Neural-network predictions for known or invented materials (not calculations):

Q: What does ML-r²SCAN give for monoclinic Na1 S5 Ta1 (P2_1/c, monoclinic) (T = 300 K)?
A: The median free path (heat carriers) is 12.3 nm.

Q: What does ML-r²SCAN give for trigonal Ag1 Nd1 S2 (P3m1, trigonal)?
A: The density is 5.21 g/cm³.

Task: estimate the ML-r2SCAN+rVV10 result for tetragonal Hg1 I2 Te2 Zn2 (P-4m2, tetragonal).
Answer: net moment 0.000 μB/atom

Task: estimate the ML-r²SCAN result for monoclinic Ag1 Cu1 La1 (C2/m, monoclinic).
Answer: volume 22.3 Å³/atom